crystal, space group, theory, effective mass of holes [m0]
Nb4ZnGa2Fe2Se4O25, "P1, #1", ML-r2SCAN+U, 31.6